Neural-network predictions (not first-principles results)

compound	space group	theory	hole mass [m₀]
Mn2V3F19	Pm	ML-r2SCAN+U	13.6
CuNdSSe	#14	ML-r2SCAN+rVV10	0.65
C7H6CuN4	Cmcm	ML-r2SCAN+rVV10	7.7
Mg4O7V3	#139	ML-r²SCAN	6.7
MgS4Tb2	#227	ML-r²SCAN	1.15
CsLuS2	R-3m	ML-r²SCAN	0.89
C20H18CdN8O10	P-1	ML-r2SCAN+rVV10	13.3
AtBr3Fr4	#65	ML-r2SCAN+rVV10	3.17
RbOsH2Cl8	P-1	ML-r2SCAN+rVV10	6.4
KAlCdCu2Te2Se2	Pnma	ML-r²SCAN	0.76
Ca2V2O7	R3	ML-r²SCAN	7.2
AgB9BaO15	#161	ML-r²SCAN	27.0
Cd2Cs2O3	#4	ML-r²SCAN	3.4
K4MnZn3SnF14	P21	ML-r²SCAN	3.5
As2Ba2Cd2O	#194	ML-r2SCAN+rVV10	0.42
Cl11Rb4SnV	#166	ML-r2SCAN+U+rVV10	7.7
NbO4Si	#88	ML-r2SCAN+U	7.1
C14H10F2Nb2O2	#14	ML-r2SCAN+rVV10	8.6
Au2BaCaO2	#139	ML-r²SCAN	0.85
O2Rb2SeSn	#12	ML-r2SCAN+rVV10	2.85
Rb4RaRe2Br10F4	I4mm	ML-r2SCAN+rVV10	4.1
NiGaCr2O8·2H2O	#2	ML-r²SCAN	7.1
Cr3Li3S8Si	#2	ML-r²SCAN	2.42
Cr2GaNaO8	#5	ML-r²SCAN	5.3
C13H13F2NO5	P21	ML-r2SCAN+rVV10	13.6
Ca2SiO5	Pnma	ML-r2SCAN+U	4.5
Bi3FSr5	#140	ML-r2SCAN+rVV10	0.34
Hf3O8Sn	#71	ML-r²SCAN	1.79
Na2Ga2GeS6	Fdd2	ML-r²SCAN	2.34
Li4NbO6V	#5	ML-r²SCAN	16.0
Cl8Si3	#219	ML-r2SCAN+rVV10	10.6
FrKLi6Si2O8	C2/m	ML-r²SCAN	5.2